1. HfSe2 monolayer/Ru(10-10) interface: ML-r2SCAN+rVV10 unrelaxed work of separation 1.51 J/m²
2. ZrS3 monolayer/Pt(110) interface: ML-r2SCAN+rVV10 unrelaxed work of separation 2.29 J/m²
3. SnO monolayer/Sn(101) interface: ML-r2SCAN+rVV10 unrelaxed work of separation 0.34 J/m²
4. BiOI monolayer/RhTe2 interface: ML-r2SCAN+rVV10 unrelaxed work of separation 0.24 J/m²
5. monolayer phosphorene on Rh(111): ML-r2SCAN+rVV10 unrelaxed work of separation 3.84 J/m²
6. WS2 monolayer/Cu3Au(111) interface: ML-r2SCAN+rVV10 unrelaxed work of separation 0.71 J/m²
7. HfSe2 monolayer/Ir(110) interface: ML-r2SCAN+rVV10 unrelaxed work of separation 1.63 J/m²
8. GeS monolayer/1T-TaSe2 interface: ML-r2SCAN+rVV10 unrelaxed work of separation 0.32 J/m²
9. h-BN monolayer/Sb(0001) interface: ML-r2SCAN+rVV10 unrelaxed work of separation 0.23 J/m²
10. SnS2 monolayer/Cd(10-10) interface: ML-r2SCAN+rVV10 unrelaxed work of separation 0.50 J/m²
11. WSSe monolayer (Se side down)/Ir(100) interface: ML-r2SCAN+rVV10 unrelaxed work of separation 1.41 J/m²
12. WS2 monolayer/Ir(111) interface: ML-r2SCAN+rVV10 unrelaxed work of separation 1.19 J/m²
13. SnSe monolayer/Pt(110) interface: ML-r2SCAN+rVV10 unrelaxed work of separation 3.30 J/m²
14. phosphorene monolayer/Pd(100) interface: ML-r2SCAN+rVV10 unrelaxed work of separation 3.11 J/m²
15. PtS2 monolayer/Sn(101) interface: ML-r2SCAN+rVV10 unrelaxed work of separation 0.48 J/m²
16. monolayer PbI2 on Ta2Se: ML-r2SCAN+rVV10 unrelaxed work of separation 0.22 J/m²
17. monolayer MoSSe (Se side down) on Sb(0001): ML-r2SCAN+rVV10 unrelaxed work of separation 0.24 J/m²
18. MoTe2 monolayer/Au(110) interface: ML-r2SCAN+rVV10 unrelaxed work of separation 0.91 J/m²
19. SnSe2 monolayer/TaSe2 interface: ML-r2SCAN+rVV10 unrelaxed work of separation 0.24 J/m²
20. WSSe monolayer (S side down)/Zn(0001) interface: ML-r2SCAN+rVV10 unrelaxed work of separation 0.45 J/m²
21. MoTe2 monolayer/NbS2 interface: ML-r2SCAN+rVV10 unrelaxed work of separation 0.37 J/m²
22. BiOI monolayer/Ga(010) interface: ML-r2SCAN+rVV10 unrelaxed work of separation 0.26 J/m²
23. ZrNCl monolayer/CoSi2(110) interface: ML-r2SCAN+rVV10 unrelaxed work of separation 0.26 J/m²
24. PtTe2 monolayer/TaC(100) interface: ML-r2SCAN+rVV10 unrelaxed work of separation 0.96 J/m²
25. monolayer h-BN on Ni(110): ML-r2SCAN+rVV10 unrelaxed work of separation 0.89 J/m²
26. GaTe monolayer/Tl(10-10) interface: ML-r2SCAN+rVV10 unrelaxed work of separation 0.34 J/m²
27. arsenene monolayer/Sn(101) interface: ML-r2SCAN+rVV10 unrelaxed work of separation 0.39 J/m²
28. WSi2N4 monolayer/HfN(100) interface: ML-r2SCAN+rVV10 unrelaxed work of separation 0.70 J/m²
29. GeSe monolayer/Cu(110) interface: ML-r2SCAN+rVV10 unrelaxed work of separation 1.83 J/m²
30. α-In2Se3 monolayer (tetrahedral In down)/TaN(100) interface: ML-r2SCAN+rVV10 unrelaxed work of separation 2.85 J/m²
31. monolayer InSe on HfN(100): ML-r2SCAN+rVV10 unrelaxed work of separation 2.21 J/m²
32. Sb2Te3 monolayer/Ag(110) interface: ML-r2SCAN+rVV10 unrelaxed work of separation 0.87 J/m²